Fm-3m SnF3(100) on P63mc ZnO(10-10) / ML-r2SCAN+rVV10 with HSE06 band edges / hole barrier from SnF3 into ZnO: -0.13 eV
Sr3V2O8(0001) on a NaAlS2(110) (I-42d) substrate / ML-r2SCAN+rVV10 with HSE06 band edges / hole barrier from Sr3V2O8 into NaAlS2: -1.41 eV
BaSe(100) on a CuInSe2(110) substrate / ML-r2SCAN+rVV10 with HSE06 band edges / hole barrier from BaSe into CuInSe2: -0.78 eV
MgB4(001) on a MgGeAs2(110) substrate / ML-r2SCAN+rVV10 with HSE06 band edges / hole barrier from MgB4 into MgGeAs2: 1.00 eV
Sm2O2S(01-11) on a RbPrSe2(10-14) substrate, fit 2 / ML-r2SCAN+rVV10 with HSE06 band edges (remark: 4f levels left out) / hole barrier from Sm2O2S into RbPrSe2: -0.91 eV
Fm-3m PbSe(100) on P42/mnm MgTa2O6(100), fit 2 / ML-r2SCAN+rVV10 with HSE06 band edges / hole barrier from PbSe into MgTa2O6: 4.05 eV
CaTiO3(100) on a cubic GeTe(110) substrate / ML-r2SCAN+rVV10 with HSE06 band edges / hole barrier from CaTiO3 into GeTe: -3.86 eV
Fm-3m YN(100) on P4/nmm CaHI(001) / ML-r2SCAN+rVV10 with HSE06 band edges / hole barrier from YN into CaHI: 2.97 eV
BeO(10-10) on an InGaP2(001) [zincblende (100)] substrate / ML-r2SCAN+rVV10 with HSE06 band edges / hole barrier from BeO into InGaP2: -3.94 eV
CaGeN2(110) on a WS2(0001) substrate / ML-r2SCAN+rVV10 with HSE06 band edges / hole barrier from CaGeN2 into WS2: 0.21 eV
La2Si2O7(011) on a NaMgF3(010) substrate / ML-r2SCAN+rVV10 with HSE06 band edges / hole barrier from La2Si2O7 into NaMgF3: 2.73 eV
CaTe(100) on a RbTmO2(10-14) substrate, fit 2 / ML-r2SCAN+rVV10 with HSE06 band edges (remark: 4f levels left out) / hole barrier from CaTe into RbTmO2: 1.87 eV
cubic PbTiO3(100) on a SrMg2N2(0001) substrate, fit 3 / ML-r2SCAN+rVV10 with HSE06 band edges / hole barrier from PbTiO3 into SrMg2N2: -1.11 eV
SiC(100) (F-43m) on a KCl(100) substrate, fit 2 / ML-r2SCAN+rVV10 with HSE06 band edges / hole barrier from SiC into KCl: 3.11 eV
c-BN(100) on a CaHBr(001) substrate / ML-r2SCAN+rVV10 with HSE06 band edges / hole barrier from BN into CaHBr: 0.83 eV
Fm-3m BaO(100) on Pn-3m Cu2O(110) / ML-r2SCAN+rVV10 with HSE06 band edges / hole barrier from BaO into Cu2O: -0.87 eV